Ta$_{4}$ZnN$_{3}$ [P6$_{3}$/mmc, No. 194]; ML-r2SCAN meta-GGA; bulk modulus 276 GPa
Li$_{6}$MgTe$_{4}$ [P4$_{2}$/nmc, No. 137]; ML-r2SCAN+rVV10; bulk modulus 27.1 GPa
Cs$_{2}$Th$_{2}$Se$_{5}$ [Cmce, No. 64]; ML-r2SCAN+rVV10; bulk modulus 41.2 GPa
Ce$_{2}$NiGe$_{3}$ [P6/mmm, No. 191]; ML-r2SCAN meta-GGA; bulk modulus 85 GPa
BeP$_{2}$ [P2$_{1}$/c, No. 14]; ML-r2SCAN meta-GGA; bulk modulus 90 GPa
ScMg4Ag3In2 [P4/mmm]; ML-r2SCAN meta-GGA; bulk modulus 63 GPa
ScTi$_{3}$Hf$_{4}$W$_{4}$B$_{8}$C$_{4}$ [Amm2, No. 38]; ML-r2SCAN meta-GGA; bulk modulus 260 GPa
Tm$_{4}$Mg$_{6}$Sn$_{3}$S$_{18}$ [C2/m, No. 12]; ML-r2SCAN+rVV10; bulk modulus 68 GPa
MgGeAsP [I2$_{1}$2$_{1}$2$_{1}$, No. 24]; ML-r2SCAN+rVV10; bulk modulus 66 GPa
Hf$_{7}$B$_{10}$N$_{2}$ [R$\bar{3}$m, No. 166]; ML-r2SCAN meta-GGA; bulk modulus 259 GPa
ZrMo$_{2}$O$_{7}$ [Pnna, No. 52]; ML-r2SCAN+rVV10; bulk modulus 179 GPa
Ba$_{6}$Sr$_{8}$Li$_{6}$CaO$_{18}$ [P6$_{3}$mc, No. 186]; ML-r2SCAN+rVV10; bulk modulus 82 GPa
AlW$_{2}$AsO$_{8}$ [Cm, No. 8]; ML-r2SCAN+U; bulk modulus 128 GPa
Sr$_{2}$InRhO$_{6}$ [Fm$\bar{3}$m, No. 225]; ML-r2SCAN meta-GGA; bulk modulus 160 GPa
Y$_{3}$Mg$_{3}$Zr$_{9}$Ga$_{8}$Ni$_{6}$Pd$_{9}$ [P$\bar{4}$m2, No. 115]; ML-r2SCAN meta-GGA; bulk modulus 128 GPa
LiSr$_{4}$Bi$_{3}$O$_{12}$ [Im$\bar{3}$m, No. 229]; ML-r2SCAN meta-GGA; bulk modulus 107 GPa
Ni$_{3}$Fe$_{6}$TeO$_{15}$ [R32, No. 155]; ML-r2SCAN+U; bulk modulus 186 GPa
IrSi$_{4}$H$_{2}$Br [C2/m, No. 12]; ML-r2SCAN+rVV10; bulk modulus 38.1 GPa
SmAu2In [Fm-3m]; ML-r2SCAN meta-GGA; bulk modulus 97 GPa
SrZn$_{2}$GaCu$_{2}$Ag$_{5}$Au$_{6}$ [P1, No. 1]; ML-r2SCAN meta-GGA; bulk modulus 100 GPa
CaNiZnAl [R3m, No. 160]; ML-r2SCAN meta-GGA; bulk modulus 62 GPa
Ca3Ga2Sb3P [C2/c]; ML-r2SCAN meta-GGA; bulk modulus 44.9 GPa
Y3AuSnSe7 [P63]; ML-r2SCAN+rVV10; bulk modulus 56 GPa
SnCr$_{2}$O$_{6}$ [Pnnm, No. 58]; ML-r2SCAN+U; bulk modulus 204 GPa
CoNi$_{6}$Al [P$\bar{4}$m2, No. 115]; ML-r2SCAN meta-GGA; bulk modulus 209 GPa
Ti$_{6}$PtPb [Pm$\bar{3}$, No. 200]; ML-r2SCAN meta-GGA; bulk modulus 135 GPa
Sc$_{4}$Ga$_{3}$Ge [P6/mmm, No. 191]; ML-r2SCAN meta-GGA; bulk modulus 85 GPa
ZrTi$_{9}$V$_{3}$Ge$_{3}$ [P4mm, No. 99]; ML-DFT-LDA; bulk modulus 148 GPa
Hf3Zr3AlBi2 [P-62m]; ML-r2SCAN meta-GGA; bulk modulus 111 GPa
Cs$_{2}$Cu$_{3}$CoF$_{12}$ [C2/m, No. 12]; ML-r2SCAN+U+rVV10; bulk modulus 63 GPa
Hf3ThZr3NbB16 [C2]; ML-DFT (PBEsol); bulk modulus 245 GPa
Na$_{3}$Be$_{2}$ZnP$_{3}$ [Cmcm, No. 63]; ML-r2SCAN meta-GGA; bulk modulus 51.0 GPa